Crystal  Symmetry  System  Functional  Remark  Result
MgZrCd3Ag2Te7  P2_1/c  (011) facet  ML-r2SCAN  -  E_surf 0.24 J/m²
AgCuIn2Te4  I-4  point defect V_Cu  ML-HSE06  further charges may be stable  (0/-) thermodynamic transition level above the valence band edge 0.04 eV
CdPrScSe4  Pnma  -  ML-r2SCAN, quasi-harmonic to first order  -  direction-averaged linear expansion coefficient α_L(300 K) computed with the r2SCAN functional 10.7 ppm/K
monolayer ZrS2 supported on VN(100)  -  -  ML-r2SCAN+rVV10 with HSE06 band edges  this method failed a lab check  electron Schottky barrier 0.31 eV
PtNiF6  P21  -  ML-HSE06  -  electronic contribution to the dielectric constant 2.87
InV2Se6  C2/c  (10-1) surface  ML-r2SCAN+rVV10  -  work function 5.62 eV
GeO2  P42/mnm  B on Ge's site  ML-r2SCAN  further charges may be stable  (0/-) thermodynamic transition level above the valence band edge 0.82 eV
CuAu(101)/Si3N4(0001) (β-silicon nitride type) interface  -  -  ML-r2SCAN+rVV10 with HSE06 band edges  -  electron Schottky barrier 4.02 eV
amorphous Se0.65P0.21Si0.14  -  -  ML-r2SCAN  a learned potential made the glass  total dielectric constant (electronic + ionic) 7.7
ordered Ga0.5Al1.5O3  R-3  point defect Mg_Al, at the defect's most favorable μ limit  ML-r2SCAN with HSE06 band edges  further charges may be stable  defect formation energy at mid-gap 0.12 eV
amorphous S84Y16 oxide  -  -  ML-HSE06  a learned potential made the glass  predicted bandgap with tail states 5.57 eV
Nb(110) on Y2Si2O7(110) (thortveitite structure)  -  -  ML-r2SCAN+rVV10  this method failed a lab check  work of separation (WoS) 1.40 J/m²
C10H16CdN2O4S4  P-1  -  ML-r2SCAN+rVV10 and HSE06  -  static relative permittivity 4.52
amorphous SiO2/HfO2 with an oxide layer of 75% In and 25% Dy  -  -  ML-r2SCAN  a learned potential made the glass; this method failed a lab check; the HfO2 is largely crystalline  ΔV_T -0.197 V
In2Te2S  C2221  -  ML-HSE06  -  predicted bandgap 1.78 eV
Y3RhPd2  Cmmm  -  ML-r2SCAN  -  formation energy from the elements -0.88 eV/atom
amorphous Ge0.38Te0.35Ga0.09Sn0.09S0.09  -  -  ML-r2SCAN+D3  a learned potential made the glass  energy of formation per atom -0.08 eV/atom
AgTi2(AsO4)3  R-3c  (11-20) surface, from the bulk band edges  ML-r2SCAN  -  VBM depth below vacuum 8.65 eV
Sc5ON4  Immm  -  ML-r2SCAN  -  electrical resistivity at 300 K 14.1 μΩ-cm
SiNbONSe2  P21  -  ML-r2SCAN  -  r2SCAN-calculated ε_inf 7.01
amorphous tantalum strontium titanium oxynitride (Sr/(Ta+Sr+Ti) = 0.22, Ti/(Ta+Sr+Ti) = 0.08, N/(N+O) = 0.31)  -  -  ML-r2SCAN  a learned potential made the glass  predicted bandgap with tail states 2.64 eV
Zr3Mn8Si  P1  -  ML-r2SCAN, quasi-harmonic to first order  -  direction-averaged linear expansion coefficient α_L(300 K) computed with the r2SCAN functional 12.3 ppm/K
NaSrP  P63/mmc  (10-10) surface  ML-r2SCAN  -  E_surf 0.60 J/m²
W(110)/cubic perovskite-structured SrMoO3(110) interface  -  -  ML-r2SCAN+rVV10  this method failed a lab check  work of separation (WoS) 2.89 J/m²